{"compound": "SiC(110) (F-43m)/CaAgAs(10-10)", "method": "ML-r2SCAN+rVV10 with HSE06 band edges", "valence offset (film less substrate) [eV]": -1.64}
{"compound": "rhombohedral InSe(0001)/SnO2(100)", "method": "ML-r2SCAN+rVV10 with HSE06 band edges", "valence offset (film less substrate) [eV]": 3.05}
{"compound": "P63/mmc WSe2(0001) on P42/mnm MgH2(110)", "method": "ML-r2SCAN+rVV10 with HSE06 band edges", "valence offset (film less substrate) [eV]": 2.14}
{"compound": "BaAu2P4(001)/LaGaO3(100), fit 2", "method": "ML-r2SCAN+rVV10 with HSE06 band edges", "valence offset (film less substrate) [eV]": 3.27}
{"compound": "Pmmn CrSBr(001) on F-43m CdSe(110)", "method": "ML-r2SCAN+rVV10 with HSE06 band edges", "valence offset (film less substrate) [eV]": -0.78}
{"compound": "SnO(001)/CaMg2Bi2(10-11)", "method": "ML-r2SCAN+rVV10 with HSE06 band edges", "valence offset (film less substrate) [eV]": -0.87}
{"compound": "Ba2In2O5(100)/SiO2(110) (I-42d)", "method": "ML-r2SCAN+rVV10 with HSE06 band edges", "valence offset (film less substrate) [eV]": 3.83}
{"compound": "BaSnO3(100)/Zn3P2(001)", "method": "ML-r2SCAN+rVV10 with HSE06 band edges", "valence offset (film less substrate) [eV]": -2.81}
{"compound": "KNbO3(010)/ZnGa2Te4(100)", "method": "ML-r2SCAN+rVV10 with HSE06 band edges", "valence offset (film less substrate) [eV]": -2.23}
{"compound": "I-42d CdSiAs2(101) on Fm-3m BaO(100)", "method": "ML-r2SCAN+rVV10 with HSE06 band edges", "valence offset (film less substrate) [eV]": 0.84}
{"compound": "P-3m1 TiS2(0001) on I41/a CaWO4(112)", "method": "ML-r2SCAN+rVV10 with HSE06 band edges", "valence offset (film less substrate) [eV]": 2.25}
{"compound": "Cs2TeCl6(100)/Ge(111)", "method": "ML-r2SCAN+rVV10 with HSE06 band edges", "valence offset (film less substrate) [eV]": -2.03}
{"compound": "cubic ZrO2(111)/c-BN(110)", "method": "ML-r2SCAN+rVV10 with HSE06 band edges", "valence offset (film less substrate) [eV]": -1.18}
{"compound": "AlInN2(100) [wurtzite (11-20)]/YPO4(100)", "method": "ML-r2SCAN+rVV10 with HSE06 band edges", "valence offset (film less substrate) [eV]": 2.49}
{"compound": "4H SiC(10-10)/InP(100)", "method": "ML-r2SCAN+rVV10 with HSE06 band edges", "valence offset (film less substrate) [eV]": -0.70}
{"compound": "Fm-3m CaO(100) on I4/mmm Ca2ZnN2(001)", "method": "ML-r2SCAN+rVV10 with HSE06 band edges", "valence offset (film less substrate) [eV]": -2.34}
{"compound": "KErS2(10-11)/HfO2(100) (P42/mnm)", "method": "ML-r2SCAN+rVV10 with HSE06 band edges", "remark": "4f levels left out", "valence offset (film less substrate) [eV]": 2.39}
{"compound": "P-3m1 Mg3Sb2(10-11) on Pbca HfO2(001), fit 2", "method": "ML-r2SCAN+rVV10 with HSE06 band edges", "valence offset (film less substrate) [eV]": 4.88}
{"compound": "P-62m SrAs(10-10) on Pm-3m RbCaF3(100), fit 2", "method": "ML-r2SCAN+rVV10 with HSE06 band edges", "valence offset (film less substrate) [eV]": 6.64}
{"compound": "Fm-3m Ar(100) on P-4m2 AlInAs2(112) [zincblende (110)]", "method": "ML-r2SCAN+rVV10 with HSE06 band edges", "valence offset (film less substrate) [eV]": -5.79}
{"compound": "NaErS2(10-14)/perovskite CaSnO3(100)", "method": "ML-r2SCAN+rVV10 with HSE06 band edges", "remark": "4f levels left out", "valence offset (film less substrate) [eV]": 2.09}
{"compound": "Fm-3m LaN(100) on Cc Cu2GeS3(010)", "method": "ML-r2SCAN+rVV10 with HSE06 band edges", "valence offset (film less substrate) [eV]": -0.15}
{"compound": "BiOI(001)/BaAu2O4(112)", "method": "ML-r2SCAN+rVV10 with HSE06 band edges", "valence offset (film less substrate) [eV]": -0.56}
{"compound": "LaSeF(10-10)/CaO2(001)", "method": "ML-r2SCAN+rVV10 with HSE06 band edges", "valence offset (film less substrate) [eV]": 1.44}
{"compound": "Ca2Si(100)/Cu2MgSiS4(110)", "method": "ML-r2SCAN+rVV10 with HSE06 band edges", "valence offset (film less substrate) [eV]": 1.95}
{"compound": "BaS3(100)/Ge(100)", "method": "ML-r2SCAN+rVV10 with HSE06 band edges", "valence offset (film less substrate) [eV]": -1.45}
{"compound": "ScNiBi(100)/Si(111)", "method": "ML-r2SCAN+rVV10 with HSE06 band edges", "valence offset (film less substrate) [eV]": 0.66}
{"compound": "Gd3NbO7(100)/ZnSiO3(110)", "method": "ML-r2SCAN+rVV10 with HSE06 band edges", "remark": "4f levels left out", "valence offset (film less substrate) [eV]": 0.74}
{"compound": "BAsO4(100)/CaWO4(001)", "method": "ML-r2SCAN+rVV10 with HSE06 band edges", "valence offset (film less substrate) [eV]": -1.45}
{"compound": "Pnma CaZrO3(100) on P42/mnm SnO2(100)", "method": "ML-r2SCAN+rVV10 with HSE06 band edges", "valence offset (film less substrate) [eV]": -0.09}
{"compound": "P4/nmm LaCuOSe(100) on P21/c Ba3P14(010), fit 3", "method": "ML-r2SCAN+rVV10 with HSE06 band edges", "valence offset (film less substrate) [eV]": 1.02}
{"compound": "cubic ZnS(110)/SiO2(100) (P41212)", "method": "ML-r2SCAN+rVV10 with HSE06 band edges", "valence offset (film less substrate) [eV]": 2.15}